Output of a DFT surrogate for real and hypothetical materials:

With ML-r²SCAN+rVV10 with HSE06 band edges, we obtain for GeO2(100) (P4_2/mnm) on AlSb(110) (F-43m) a valence band discontinuity ΔEv (positive if higher in GeO2) of -3.3 eV.
With ML-r²SCAN on a learned potential's paths, we obtain for Vac_Mg migration in BaMgV2O7 [#62] (ion charge: 2, path: the easiest) an activation energy for migration of 1.4 eV.
Calculations on glassy Si0.45Al0.22B0.22Li0.11O1.615 with ML-DFT-r2SCAN (remark: a learned potential made the glass) yield a static k value of 4.8.
Calculations on a dilute Ti solute in gold with ML-DFT-r2SCAN yield a solution energy E_sol (elemental solute reference) of -1.2 eV.